Estimated by a model fitted to DFT

## hexagonal La2O3 (P-3m1), complex of one Zr atom in place of a host La atom and Ta at a site normally held by La at nearest-neighbour separation
ML-HSE06 results
binding energy (positive if they attract) (Ta_La(0) + Zr_La(0) → Ta_La–Zr_La(0)): 0.4 eV

## wurtzite AlN, Sc_Al-Cr_i complex
ML-HSE06 results
binding energy (attraction positive) for Sc_Al(0) + Cr_i(0) → Sc_Al–Cr_i(0): 0.58 eV

## sapphire (Al2O3), complex of Sn on the Al site and a N interstitial
ML-predicted HSE06 results
binding energy with the Fermi level at the conduction band's bottom: 0.1 eV

## germanium, one Lu atom in place of a host Ge atom directly beside one Pt atom in place of a host Ge atom
estimated HSE06 results
binding energy of the -2 complex: 0.4 eV

## bixbyite In2O3 (Ia-3), Be on In's site next to Lu on In's site
surrogate HSE06 results
remark: shallow levels aren't counted
thermodynamic charge transition level (+1/0) from the valence band: 0.9 eV

## BeO (P63mc), C_O + V_O complex carrying total charge 0, wurtzite
estimated HSE06 results
migration barrier: 3.3 eV

## HfZrO4 (Pc), Si interstitial with charge 0, ordered ferroelectric
ML-predicted r2SCAN results
activation energy for migration: 1.14 eV

## monoclinic HfO2, B on Hf's site next to C on O's site
ML-HSE06 results
remark: shallow levels aren't counted
location of ε(+1/-3) above the valence band edge: 3.73 eV

## wurtzite GaN, O substituting for N and the Mo-on-Ga substitution on neighbouring sites
estimated HSE06 results
complex binding energy, Mo_Ga(0) + O_N(+1) + e⁻ → Mo_Ga–O_N(0): 0.55 eV

## α-quartz SiO2, Ca on Si's site next to Zr on Si's site
ML-estimated HSE06 results
association energy for Ca_Si(-2) + Zr_Si(0) → Ca_Si–Zr_Si(-2): 0 eV

## zinc-blende AsGa, tantalum-for-gallium substitution adjacent to interstitial vanadium
ML-predicted HSE06 results
E_b for Ta_Ga (q = +2) + vanadium_i (q = +1) → (Ta_Ga–vanadium_i) (q = +3) (energy released on pairing): -0.32 eV

## ZrSiO4 (I41/amd), F_O-W_Si complex
ML-predicted HSE06 results
remark: shallow levels aren't counted
energy of the -2/-3 transition above the valence band top: 6.12 eV